ML estimates for possibly hypothetical materials (not simulated directly)

GdRhTiO5 (space group Pbam) | ML-r2SCAN+U and HSE06 | total intensity of the IR-active modes 8843 km/mol
barium zinc arsenide BaZn7As12 (space group R-3, No. 148) | ML-r2SCAN meta-GGA | total intensity of the IR-active modes 2734 km/mol
thallium gadolinium telluride Tl9GdTe6 (space group I4/m, No. 87) | ML-r2SCAN+rVV10 and PBEsol | total intensity of the IR-active modes 3311 km/mol
manganese cobalt oxide Mn3Co2O8 (space group Cc, No. 9) | ML-r2SCAN+U and HSE06 | total intensity of the IR-active modes 10677 km/mol
indium iridium selenide InIrSe3 (space group R-3, No. 148) | ML-r2SCAN+rVV10 and r2SCAN | total intensity of the IR-active modes 606 km/mol
barium lutetium oxide Ba4Lu6O13 (space group Iba2, No. 45) | ML-r2SCAN meta-GGA | total intensity of the IR-active modes 17168 km/mol
radium platinum oxide Ra4PtO6 (space group R-3c, No. 167) | ML-r2SCAN meta-GGA | total intensity of the IR-active modes 6822 km/mol
LuPO4 (space group P-1) | ML-r2SCAN meta-GGA | total intensity of the IR-active modes 4566 km/mol
Ca2Ge5N8 (space group Cc, No. 9) | ML-r2SCAN meta-GGA | total intensity of the IR-active modes 14277 km/mol
SrVFeP3O12 (space group C2/c, No. 15) | ML-r2SCAN+U and HSE06 | total intensity of the IR-active modes 19443 km/mol
potassium hydride KH2 (space group Cmce, No. 64) | ML-PBEsol+U | total intensity of the IR-active modes 3691 km/mol
radium molybdenum oxide RaMoO4 (space group I4_1/amd, No. 141) | ML-r2SCAN meta-GGA | total intensity of the IR-active modes 3316 km/mol